Surrogate-model predictions for known or invented materials (not calculations)

We ran an ML model of the study of adsorption in HSE06 (starting from r2SCAN's structures) on an Ag1 Au1 Bi1(001) slab (I4/mmm) and found that its adsorption energy of Cl by HSE06 is -0.3 eV. We ran ML-r2SCAN meta-GGA on the (001) surface of TbAuGa2 (Cmcm) and found that its work function is 4.1 eV. We ran ML-r2SCAN+rVV10 with HSE06 band edges on tetragonal Ga₂AsP(100) [zincblende (110)]/rhombohedral Y₆WO₁₂(011̄2) and found that its valence offset (film less substrate) is 2.6 eV. We ran ML-r2SCAN with HSE06 band edges on a Cs vacancy in Cs2 Ga1 S3 (Cmc2₁) (Δμ at the growth limit of lowest defect ΔHf) (remark: further charges may be stable) and found that its formation energy with Fermi level in mid gap is 0.6 eV. We ran ML-r2SCAN meta-GGA on Hf1 Sc1 Te2 (R3m) and found that its plasma frequency is 3.0 eV. We ran ML-r2SCAN meta-GGA on Cl6 Li1 Np1 (P4̄3m) and found that its mean lattice thermal conductivity with one isotope of each element at 300 K by the Boltzmann equation in r2SCAN is 0.8 W/(m K). When an Au1 Mg2 Sr1(010) slab (Cmcm) is calculated with ML-r2SCAN meta-GGA, the work function is 2.4 eV. When the interface between Mn and amorphous ZrO₂ is calculated with ML-r2SCAN meta-GGA (remark: a learned potential made the glass), the unrelaxed work of separation is 3.0 J/m².